Neural-network predictions:

Zr2PbN4 [Fd-3m], (110) surface by ML-r2SCAN meta-GGA => surface energy σ 1.50 J/m^2
Al4Se5S [P21/m], (10-1) surface by ML-r2SCAN+rVV10 => surface energy σ 0.33 J/m^2